* amorphous B0.7Al0.3O1.5 on InAs: ML-r2SCAN with hybrid band edges (remark: a learned potential made the glass; this method failed a lab check) electron barrier 5.11 eV
* a-Ga<sub>2</sub>Ge<sub>2</sub>O<sub>7</sub> on a 1L-MoTe<sub>2</sub> substrate: ML-r2SCAN with hybrid band edges (remark: a learned potential made the glass; this method failed a lab check) electron barrier -0.37 eV
* a-Sc<sub>0.6</sub>Nd<sub>0.4</sub>O<sub>1.5</sub> on a GaN substrate: ML-r2SCAN with hybrid band edges (remark: a learned potential made the glass; this method failed a lab check; 4f levels left out) electron barrier 1.61 eV
* a-Sc<sub>0.9</sub>Nb<sub>0.1</sub>O<sub>1.6</sub> on a 4H-SiC substrate: ML-r2SCAN with hybrid band edges (remark: a learned potential made the glass; this method failed a lab check) electron barrier 0.26 eV
* a-Be<sub>0.7</sub>Ti<sub>0.3</sub>O<sub>1.3</sub> on a 1L-WS<sub>2</sub> substrate: ML-r2SCAN with hybrid band edges (remark: a learned potential made the glass; this method failed a lab check) electron barrier 1.23 eV
* a-Zr<sub>0.9</sub>Mg<sub>0.1</sub>O<sub>1.9</sub> on a Si<sub>3</sub>Ge substrate: ML-r2SCAN with hybrid band edges (remark: a learned potential made the glass; this method failed a lab check) electron barrier 1.44 eV
* a-La<sub>0.6</sub>Al<sub>0.4</sub>O<sub>1.29</sub>N<sub>0.14</sub> on a GaN substrate: ML-r2SCAN with hybrid band edges (remark: a learned potential made the glass; this method failed a lab check) electron barrier 1.77 eV
* a-PrCoO<sub>3</sub> on a Ge substrate: ML-r2SCAN with hybrid band edges (remark: a learned potential made the glass; this method failed a lab check; 4f levels left out) electron barrier 1.92 eV